{"compound": "interface of Pb0.5Ca0.5SnO3 with Pb0.5Ba0.5SnO3 (substrate: LaSc0.5In0.5O3(001))", "method": "an ML model of a dielectric-dependent hybrid + SOC", "remark": "this method failed a lab check", "Ev(Ca0.5Pb0.5SnO3) - Ev(Ba0.5Pb0.5SnO3) [eV]": 0.60}
{"compound": "β-Al1.5Ga0.5O3/β-AlGaO3 on β-Ga2O3(001)", "method": "an ML model of a dielectric-dependent hybrid + SOC", "remark": "this method failed a lab check", "Ev(β-Al1.5Ga0.5O3) - Ev(β-AlGaO3) [eV]": -0.17}
{"compound": "interface of lanthanum scandate with LaLu0.25Al0.75O3 (substrate: LaAlO3(001))", "method": "an ML model of a dielectric-dependent hybrid + SOC", "remark": "this method failed a lab check", "Ev(LaScO3) - Ev(LaAl0.75Lu0.25O3) [eV]": -0.13}
{"compound": "SrZrO3/Sr0.5Pb0.5SnO3 on PbSnO3(001)", "method": "an ML model of a dielectric-dependent hybrid + SOC", "remark": "this method failed a lab check", "Ev(SrZrO3) - Ev(Sr0.5Pb0.5SnO3) [eV]": -0.97}
{"compound": "interface of yttrium indium oxide with sodium antimonate (substrate: SrZrO3(001))", "method": "an ML model of a dielectric-dependent hybrid + SOC", "remark": "this method failed a lab check", "Ev(YInO3) - Ev(NaSbO3) [eV]": 0.47}
{"compound": "interface of Na0.5K0.5TaO3 with silver tantalate (substrate: K0.5Ag0.5TaO3(001))", "method": "an ML model of a dielectric-dependent hybrid + SOC", "remark": "this method failed a lab check", "Ev(K0.5Na0.5TaO3) - Ev(AgTaO3) [eV]": -0.66}
{"compound": "interface of Pb0.5Sr0.5TiO3 with sodium niobate (substrate: LaLuO3(001))", "method": "an ML model of a dielectric-dependent hybrid + SOC", "remark": "this method failed a lab check", "Ev(Sr0.5Pb0.5TiO3) - Ev(NaNbO3) [eV]": 0.57}
{"compound": "NaSbO3/PbGeO3 on CaZrO3(001)", "method": "an ML model of a dielectric-dependent hybrid + SOC", "remark": "this method failed a lab check", "Ev(NaSbO3) - Ev(PbGeO3) [eV]": -1.45}